A fitted model's guesses for possibly hypothetical materials (not simulated directly)

Within ML-DFT-r2SCAN, Pr2Si2S7 [No. 164] is found to have a conduction-band effective mass of 1.02 m_e.
Within ML-r2SCAN+rVV10, AlGaRh4S8 [C2/m] is found to have a rigidity modulus of 57 GPa.
Within ML-DFT-HSE06, In5Ga12Ag9Te18Se10 [No. 82] is found to have an estimated band gap of 0.90 eV.
amorphous Ti70Zr17La13 oxide was studied in ML-r2SCAN+rVV10 (remark: a learned potential made the glass), where its E-modulus equals 119 GPa.
Ho10Cd3Cu3 [I4/mcm] was studied in ML-DFT-r2SCAN, where its free-carrier plasma frequency equals 1.68 eV.
F-43m ZnS(110) on F-43m GaAs(110) was studied in ML-r2SCAN+rVV10 with HSE06 band edges, where its ΔE_v (film relative to the substrate) equals -1.57 eV.
Within ML-HSE06+SOC, InP/Al0.0625Ga0.9375P on In0.6875Ga0.3125P(001) (remark: this method failed a lab check) is found to have a ΔE_v (first layer relative to the second layer) of -0.13 eV.
amorphous Sc42Si23Y19Mg16 oxide was studied in ML-DFT-r2SCAN (remark: a learned potential made the glass), where its formation energy E_f equals -3.40 eV atom⁻¹.
Within ML-DFT-r2SCAN, largely disordered NiTa on amorphous ZrO2 with 2 O/nm² between them (remark: a learned potential made the glass) is found to have a work of adhesion W_ad for rigid separation of 3.75 J m⁻².
Within ML-DFT-r2SCAN, amorphous Ga0.14Sb0.19Se0.67 (remark: a learned potential made the glass) is found to have a zero-frequency dielectric constant of 19.8.
ZrC in contact with AlGaSb2(001) was studied in ML-DFT-r2SCAN, where its interfacial energy γ equals 0.78 J m⁻².
Within ML-DFT-r2SCAN, BaCu in contact with a-Al2O3 (remark: a learned potential made the glass; this method failed a lab check) is found to have an effective work function of 3.29 eV.
CsLuZn2NiSb2W [No. 143] was studied in ML-DFT-PBEsol, where its estimated band gap equals 0.00 eV.
Li4Sc8Pa2SnTe13 [No. 10] was studied in ML-r2SCAN+rVV10, where its estimated band gap equals 0.00 eV.
Within ML-DFT-r2SCAN, CaMg3GeN4 [No. 8] (temperature: 300) is found to have an isotopically pure average lattice thermal conductivity at 300 K (r2SCAN, BTE) of 9.9 W m⁻¹ K⁻¹.
PbCu2GeS4 [No. 154] was studied in ML-r2SCAN+rVV10, where its compression modulus equals 65 GPa.
Within ML-r2SCAN+rVV10, ML SnSe2 contacted by NbN(100) is found to have a work of adhesion W_adh for rigid separation of 2.34 J m⁻².
Within ML-HSE06, on the structure from r2SCAN, SrPdO3 [No. 62] is found to have a high-frequency dielectric constant ε_∞ of 10.2.
Within ML-DFT-HSE06, LuScZnGeO6 [No. 9] is found to have a high-frequency dielectric constant ε_∞ of 3.66.
ZnIn4As4Se [No. 160] was studied in ML-r2SCAN+rVV10 (remark: without LO-TO splitting), where its top zone-centre optical mode equals 241 cm⁻¹.
Ga(010)/PbWO4(001) (scheelite structure) was studied in ML-r2SCAN+rVV10 with HSE06 band edges, where its Schottky barrier height for electrons equals 1.18 eV.
A K-on-Ac antisite (K_{Ac}) in K3Y2AcSe6 [No. 12] (optimal growth conditions for forming the defect) was studied in ML-r2SCAN+rVV10 with HSE06 band edges (remark: further charges may be stable), where its E_form (E_F at midgap) equals 0.01 eV.
amorphous Si90Sc10 oxide was studied in ML-DFT-HSE06 (remark: a learned potential made the glass), where its estimated band gap including tail states equals 6.09 eV.
Hf6Zr3N10 [No. 64] was studied in ML-r2SCAN, quasi-harmonic to first order, where its r²SCAN orientation-averaged coefficient of linear thermal expansion at 300 K equals 6.5 10⁻⁶/K.
Within ML-DFT-HSE06, La3Gd9Ga3BO24 [No. 147] is found to have a high-frequency dielectric constant ε_∞ of 3.96.
Within ML-r2SCAN with HSE06's shift, amorphous Sr65Si24Hf11 oxide (remark: a learned potential made the glass; this method failed a lab check) is found to have an estimated optical band gap (Tauc) of 5.12 eV.
Within ML-r2SCAN+rVV10, Rb9SbTe6 [No. 87] is found to have a rigidity modulus of 7.7 GPa.
Within ML-DFT-r2SCAN, amorphous Ni–Ir–B (80 at.% Ni, 10 at.% Ir and 10 at.% B) (remark: a learned potential made the glass) is found to have a density ρ of 10.56 g cm⁻³.
Within an ML model of the study of adsorption in HSE06 (starting from r2SCAN's structures), the (110) surface of CaCo4Ga8 [I4/mmm] is found to have a HSE06 adsorption energy of H of -0.46 eV.
ZrRh3(111) on an InAs(110) substrate was studied in ML-r2SCAN+rVV10 (remark: this method failed a lab check), where its work per unit area to separate the interface into two free surfaces equals 2.50 J m⁻².
the interface of β-Ga1.25Al0.75O3 with β-Al0.5In0.25Ga1.25O3 on β-Al0.5In0.5GaO3(010) was studied in an ML model of a dielectric-dependent hybrid+SOC (remark: this method failed a lab check), where its ΔE_v (first layer relative to the second layer) equals -0.05 eV.
Within ML-HSE06+SOC, CdS0.625Te0.375/In0.5625Al0.125Ga0.3125As0.875Sb0.125 on InAs(001) (remark: this method failed a lab check) is found to have a ΔE_c (second layer relative to the first layer) of -0.25 eV.